Estimates, from a fitted model

Each compound, then its ML-estimated Debye temperature [kelvin]
Ba₄Rh₃O₁₀ = 305
CeIr = 155
Co₁.₄₃Fe₀.₅₇CrGa = 395
CaFe₂Ge₂ = 338
Ta₀.₈₇Zr₀.₁₃ = 242
Na₄Si₂₀Au₃ = 382
YbAs₂Au = 188
Ni₂S₇ = 325